Task: estimate the ML-r2SCAN meta-GGA result for Hf and Sn on each other's sites in HfSn (Cmcm) (charge: 0).
Answer: antisite pair formation energy (nearby sites) 2.57 eV

Task: estimate the ML-r²SCAN+rVV10 result for the Al–In antisite pair in InAl3Sb4 (P-43m) (charge: 0).
Answer: antisite pair formation energy (nearby sites) -0.07 eV

Q: What does ML-r2SCAN meta-GGA give for Cs and Hf on each other's sites in Cs8HfMo6O24 (C2/m) (charge: 0)?
A: The antisite pair formation energy (nearby sites) is 3.64 eV.

Q: What does ML-r²SCAN+rVV10 give for Zn and Bi on each other's sites in ZnBi2S4 (C2/m) (charge: 0)?
A: The antisite pair formation energy (nearby sites) is 1.20 eV.

Task: estimate the ML-r2SCAN meta-GGA result for the Pt–P antisite pair in Sc2PtP3 (P6/mmm) (charge: 0).
Answer: antisite pair formation energy (nearby sites) 1.44 eV

Task: estimate the ML-r²SCAN+U+rVV10 result for the Fe–U antisite pair in Fe2UO6 (P-31m) (charge: 0).
Answer: antisite pair formation energy (nearby sites) 2.75 eV

Task: estimate the ML-r2SCAN meta-GGA result for the N–O antisite pair in Ca2PO3N (Pnma) (charge: 0).
Answer: antisite pair formation energy (nearby sites) 0.21 eV

Q: What does ML-r2SCAN meta-GGA give for the Sc–Ta antisite pair in Sc6TaO8 (Fm-3m) (charge: 0)?
A: The antisite pair formation energy (nearby sites) is 0.22 eV.

Task: estimate the ML-r2SCAN meta-GGA result for the Li–P antisite pair in LiPO3 (P-1) (charge: 0).
Answer: antisite pair formation energy (nearby sites) 4.16 eV

Q: What does ML-r2SCAN meta-GGA give for the Rh–N antisite pair in Ag18RhN6Se5O18 (P1) (charge: 0)?
A: The antisite pair formation energy (nearby sites) is 1.77 eV.

Task: estimate the ML-r2SCAN meta-GGA result for the Mg–N antisite pair in Ba9Mg4N (I4/m) (charge: 0).
Answer: antisite pair formation energy (nearby sites) 1.49 eV

Task: estimate the ML-r²SCAN+U result for Cr and Fe on each other's sites in CuFeCrO4 (P4122) (charge: 0).
Answer: antisite pair formation energy (nearby sites) 0.30 eV

Task: estimate the ML-r2SCAN meta-GGA result for the Al–Cu antisite pair in LaCu4Al8 (I4/mmm) (charge: 0).
Answer: antisite pair formation energy (nearby sites) 0.36 eV

Q: What does ML-r2SCAN meta-GGA give for the I–O antisite pair in YOI (R-3m) (charge: 0)?
A: The antisite pair formation energy (nearby sites) is 6.23 eV.

Task: estimate the ML-r2SCAN meta-GGA result for the Sn–Ti antisite pair in Ti6Sn7O26 (P-421m) (charge: 0).
Answer: antisite pair formation energy (nearby sites) -0.28 eV

Task: estimate the ML-r2SCAN meta-GGA result for the Ba–Zn antisite pair in BaCa10ZnPd6 (P-4m2) (charge: 0).
Answer: antisite pair formation energy (nearby sites) 1.51 eV

Task: estimate the ML-r2SCAN meta-GGA result for the Rh–Y antisite pair in YRhSi (P4/nmm) (charge: 0).
Answer: antisite pair formation energy (nearby sites) 4.83 eV

Q: What does ML-r2SCAN meta-GGA give for the Zr–Ge antisite pair in Li3Zr2Ni2Ge4 (Cm) (charge: 0)?
A: The antisite pair formation energy (nearby sites) is 2.89 eV.

Task: estimate the ML-r2SCAN meta-GGA result for the P–Ge antisite pair in GeP (I4mm) (charge: 0).
Answer: antisite pair formation energy (nearby sites) 0.59 eV

Q: What does ML-r2SCAN meta-GGA give for Al and C on each other's sites in Ta2AlC (P63/mmc) (charge: 0)?
A: The antisite pair formation energy (nearby sites) is 4.88 eV.

Task: estimate the ML-r²SCAN+U result for the Mn–Te antisite pair in Ba2MnTeO6 (Immm) (charge: 0).
Answer: antisite pair formation energy (nearby sites) 2.23 eV

Task: estimate the ML-r2SCAN meta-GGA result for the Hf–Sn antisite pair in HfSnSe (P4/nmm) (charge: 0).
Answer: antisite pair formation energy (nearby sites) 3.19 eV

Q: What does ML-r2SCAN meta-GGA give for the Sn–Ni antisite pair in NiSnO3 (R-3) (charge: 0)?
A: The antisite pair formation energy (nearby sites) is 1.16 eV.

Q: What does ML-r2SCAN meta-GGA give for Ni and Al on each other's sites in TiNi6Al6 (Immm) (charge: 0)?
A: The antisite pair formation energy (nearby sites) is 1.21 eV.

Q: What does ML-r2SCAN meta-GGA give for V and Mg on each other's sites in Mg3SnV16O36 (I4) (charge: 0)?
A: The antisite pair formation energy (nearby sites) is 0.98 eV.

Q: What does ML-r2SCAN meta-GGA give for the Ru–Si antisite pair in RuSiO6 (P-3) (charge: 0)?
A: The antisite pair formation energy (nearby sites) is 2.69 eV.

Q: What does ML-r2SCAN meta-GGA give for the Ru–Si antisite pair in LaRu4Si2 (Pnnm) (charge: 0)?
A: The antisite pair formation energy (nearby sites) is 1.72 eV.

Q: What does ML-r2SCAN meta-GGA give for the Ge–As antisite pair in Ge3As4O12 (I-43d) (charge: 0)?
A: The antisite pair formation energy (nearby sites) is 2.41 eV.

Task: estimate the ML-r²SCAN+U result for the Cr–Sb antisite pair in Sc2CrSbO6 (P21/c) (charge: 0).
Answer: antisite pair formation energy (nearby sites) 0.96 eV

Q: What does ML-r2SCAN meta-GGA give for Mg and Bi on each other's sites in Mg4Mn15Bi (P4/mmm) (charge: 0)?
A: The antisite pair formation energy (nearby sites) is 0.21 eV.

Q: What does ML-r2SCAN meta-GGA give for the Zn–Ga antisite pair in ZnGaAsS (R3m) (charge: 0)?
A: The antisite pair formation energy (nearby sites) is 0.70 eV.

Q: What does ML-r²SCAN+rVV10 give for Ca and Mo on each other's sites in CaMoS4 (C2/m) (charge: 0)?
A: The antisite pair formation energy (nearby sites) is 3.16 eV.